{"compound": "SrTiPF", "space_group": "P4/nmm", "method": "ML-r2SCAN meta-GGA", "imaginary part of the interband dielectric function at 1.5 eV": 3.08}
{"compound": "TbTaSi", "space_group": "P4/nmm", "method": "ML-r2SCAN meta-GGA", "imaginary part of the interband dielectric function at 1.5 eV": 17.0}
{"compound": "monoclinic AuCo3In3Sb12Sc", "space_group": "Cm", "method": "ML-r2SCAN meta-GGA", "imaginary part of the interband dielectric function at 1.5 eV": 36.9}
{"compound": "tetragonal HfTaTiY", "space_group": "P4mm", "method": "ML-r2SCAN meta-GGA", "imaginary part of the interband dielectric function at 1.5 eV": 25.0}
{"compound": "tetragonal La2Pt5Si", "space_group": "I4mm", "method": "ML-r2SCAN meta-GGA", "imaginary part of the interband dielectric function at 1.5 eV": 30.8}
{"compound": "CsCl-type AuSc", "method": "ML-r2SCAN meta-GGA", "imaginary part of the interband dielectric function at 1.5 eV": 5.17}
{"compound": "Ca3ScPt8", "space_group": "Cmmm", "method": "ML-r2SCAN meta-GGA", "imaginary part of the interband dielectric function at 1.5 eV": 27.5}
{"compound": "hexagonal Au3Ba3CuSn2", "space_group": "P-62m", "method": "ML-r2SCAN meta-GGA", "imaginary part of the interband dielectric function at 1.5 eV": 19.0}
{"compound": "orthorhombic GaMg3Y2", "space_group": "Cmmm", "method": "ML-r2SCAN meta-GGA", "imaginary part of the interband dielectric function at 1.5 eV": 26.5}
{"compound": "tetragonal AlCa2Ga6Rh6Si3Sr2", "space_group": "P-4m2", "method": "ML-r2SCAN meta-GGA", "imaginary part of the interband dielectric function at 1.5 eV": 18.8}
{"compound": "tetragonal Ag4Mg5Sn", "space_group": "P4/mmm", "method": "ML-r2SCAN meta-GGA", "imaginary part of the interband dielectric function at 1.5 eV": 24.1}
{"compound": "orthorhombic Cr14PtTa8Y7", "space_group": "Pnma", "method": "ML-r2SCAN meta-GGA", "imaginary part of the interband dielectric function at 1.5 eV": 28.0}
{"compound": "tetragonal PPd2SiSr", "space_group": "I4/mcm", "method": "ML-r2SCAN meta-GGA", "imaginary part of the interband dielectric function at 1.5 eV": 14.8}
{"compound": "triclinic SbSiY2", "space_group": "P-1", "method": "ML-r2SCAN+rVV10", "imaginary part of the interband dielectric function at 1.5 eV": 13.5}
{"compound": "orthorhombic Ag2Al3InNiTe2", "space_group": "Cmmm", "method": "ML-r2SCAN meta-GGA", "imaginary part of the interband dielectric function at 1.5 eV": 20.8}
{"compound": "tetragonal GeIrRhTi", "space_group": "I-4m2", "method": "ML-r2SCAN meta-GGA", "imaginary part of the interband dielectric function at 1.5 eV": 23.3}
{"compound": "LaSiSb2", "space_group": "P4/nmm", "method": "ML-r2SCAN+rVV10", "imaginary part of the interband dielectric function at 1.5 eV": 14.2}
{"compound": "monoclinic GaSr2Zn2", "space_group": "C2/c", "method": "ML-r2SCAN meta-GGA", "imaginary part of the interband dielectric function at 1.5 eV": 27.4}
{"compound": "monoclinic In2La3NiRuY3", "space_group": "P21/m", "method": "ML-r2SCAN meta-GGA", "imaginary part of the interband dielectric function at 1.5 eV": 22.4}
{"compound": "tetragonal Pt3Ti2Zn", "space_group": "P4/mmm", "method": "ML-r2SCAN meta-GGA", "imaginary part of the interband dielectric function at 1.5 eV": 33.0}
{"compound": "monoclinic Co4P4TiZr2", "space_group": "Pm", "method": "ML-r2SCAN meta-GGA", "imaginary part of the interband dielectric function at 1.5 eV": 27.3}
{"compound": "tetragonal AlPdPt2", "space_group": "P4/mbm", "method": "ML-r2SCAN meta-GGA", "imaginary part of the interband dielectric function at 1.5 eV": 30.5}
{"compound": "orthorhombic AuFe2GaZn4", "space_group": "Cmme", "method": "ML-r2SCAN meta-GGA", "imaginary part of the interband dielectric function at 1.5 eV": 29.9}
{"compound": "rhombohedral Au3Zn4", "space_group": "R-3m", "method": "ML-r2SCAN meta-GGA", "imaginary part of the interband dielectric function at 1.5 eV": 20.7}